sillenite Bi12GeO20 was studied in ML-r2SCAN, quasi-harmonic to first order, where its r2SCAN-calculated average linear thermal expansivity at T = 300 K equals 16 ppm/°C.
the NbN (100)/single-layer antimonene contact was studied in ML-r2SCAN+rVV10 with HSE06 band edges (remark: this method failed a lab check), where its Ec − EF at the interface equals 0.5 eV.
Within ML-HSE06+SOC, the In0.5Al0.375Ga0.125P/Si0.21875Ge0.71875Sn0.0625 interface on a (001) GaP substrate (remark: this method failed a lab check) is found to have a ΔEv (In0.5Al0.375Ga0.125P relative to Si0.21875Ge0.71875Sn0.0625) of -1.2 eV.
Within ML-hybrid DFT (HSE06), a substitutional Sr impurity at the Ag site in Ag2ZnGeTe4 in #82 (remark: further charges may be stable) is found to have a (1+/0) CTL above the VBM of 0.8 eV.